Estimated by a model fitted to DFT

P4/mmm K2PtCl4(001) on R-3m BaSiF6(10-10); estimated r2SCAN+rVV10; ideal work of separation (W_sep) 0.46 J/m^2
F-43m GaP(111)B on P4mm BaTiO3(100); estimated r2SCAN+rVV10; ideal work of separation (W_sep) 1.12 J/m^2
α-Al(100)/cubic Li2AgSb(100) interface; estimated r2SCAN+rVV10 (remark: this method failed a lab check: work of separation); ideal work of separation (W_sep) 1.24 J/m^2
marcasite-type NiSb2(010)/orthorhombic Pd2B(101) interface; estimated r2SCAN+rVV10; ideal work of separation (W_sep) 1.88 J/m^2
Fm-3m Co(110) on Ama2 Sr2SnS4(100); estimated r2SCAN+rVV10 (remark: this method failed a lab check: work of separation); ideal work of separation (W_sep) 1.46 J/m^2
Pm-3m PbTiO3(110) on I41/a BaWO4(001); estimated r2SCAN+rVV10; ideal work of separation (W_sep) 0.75 J/m^2
CuZn(110) on NaCl(001) (rock salt structure); estimated r2SCAN+rVV10 (remark: this method failed a lab check: a work of adhesion's change between two substrates); separation work 0.36 J/m^2
hexagonal TiB2(10-11)/orthorhombic TaNi3(001) interface; estimated r2SCAN+rVV10; ideal work of separation (W_sep) 4.62 J/m^2
tetragonal W2B(101)/tetragonal CuAlSe2(101) interface; estimated r2SCAN+rVV10 (remark: this method failed a lab check: work of separation); ideal work of separation (W_sep) 2.43 J/m^2
Pb(111) deposited on Y-ended YB2(0001); estimated r2SCAN+rVV10 (remark: this method has passed no lab check, and failed one on pairs that react); separation work 1.77 J/m^2
P4/mmm CoPt(001) on P6322 Ni3N(0001); estimated r2SCAN+rVV10; ideal work of separation (W_sep) 4.35 J/m^2
cubic LaS(100)/cubic SrMg(100) interface; estimated r2SCAN+rVV10; ideal work of separation (W_sep) 1.17 J/m^2
Fd-3m ZrMo2(110) on Im-3m Na(100); estimated r2SCAN+rVV10; ideal work of separation (W_sep) 1.31 J/m^2
cubic LaRh2(111)/cubic MgPd(100) interface; estimated r2SCAN+rVV10; ideal work of separation (W_sep) 2.71 J/m^2
Pu2C3-type Y2C3(100)/tetragonal SmSF(001) interface; estimated r2SCAN+rVV10 (remark: this method failed a lab check: work of separation); ideal work of separation (W_sep) 1.45 J/m^2
loellingite FeAs2(010)/rhombohedral NdAlO3(11-20) interface; estimated r2SCAN+rVV10; ideal work of separation (W_sep) 0.99 J/m^2
orthorhombic CaNb2O4(010)/rhombohedral InF3(01-12) interface; estimated r2SCAN+rVV10; ideal work of separation (W_sep) 1.69 J/m^2
cubic FeNi3(111)/hexagonal BN(0001) interface; estimated r2SCAN+rVV10 (remark: this method failed a lab check: work of separation); ideal work of separation (W_sep) 1.12 J/m^2
C15 YRh2(100)/cubic ZrB12(100) interface; estimated r2SCAN+rVV10; ideal work of separation (W_sep) 4.49 J/m^2
tetragonal TiAlN2(110) [rock salt (100)]/cubic GaSb(100) interface; estimated r2SCAN+rVV10 (remark: this method failed a lab check: work of separation); ideal work of separation (W_sep) 1.38 J/m^2
cubic MgSe(100)/rhombohedral RbYS2(11-20) interface; estimated r2SCAN+rVV10; ideal work of separation (W_sep) 0.61 J/m^2
SiC(110) (F-43m)/β-Ba2TiO4(10-1) interface; estimated r2SCAN+rVV10; ideal work of separation (W_sep) 2 J/m^2
Fm-3m NdS(100) on Fm-3m BaS(100); estimated r2SCAN+rVV10 (remark: this method failed a lab check: work of separation); ideal work of separation (W_sep) 0.48 J/m^2
P-3m1 CaMg2Sb2(0001) on F-43m AlP(111)A; estimated r2SCAN+rVV10; ideal work of separation (W_sep) 1.17 J/m^2
cubic AcH2(110)/α-Al(111) interface; estimated r2SCAN+rVV10; ideal work of separation (W_sep) 1.16 J/m^2
Sc(0001) deposited on Mo2C(110); estimated r2SCAN+rVV10 (remark: this method has passed no lab check, and failed one on pairs that react); separation work 4.02 J/m^2
I4/mcm CuAl2(110) on Pm-3m FeNi3(100); estimated r2SCAN+rVV10; ideal work of separation (W_sep) 4.41 J/m^2
cubic ScPt(111)/rhombohedral GaF3(0001) interface; estimated r2SCAN+rVV10 (remark: this method failed a lab check: work of separation); ideal work of separation (W_sep) 3.12 J/m^2
CrB-type TaB(001)/hcp Os(10-10) interface; estimated r2SCAN+rVV10; ideal work of separation (W_sep) 6.77 J/m^2
trigonal SrMg2Bi2(0001)/tetragonal ThOTe(001) interface; estimated r2SCAN+rVV10; ideal work of separation (W_sep) 0.42 J/m^2
hexagonal Be(0001)/cubic MgAu(110) interface; estimated r2SCAN+rVV10; ideal work of separation (W_sep) 2.22 J/m^2
P42/mnm MoO2(101) on Pm-3m YZn(111); estimated r2SCAN+rVV10; ideal work of separation (W_sep) 3.01 J/m^2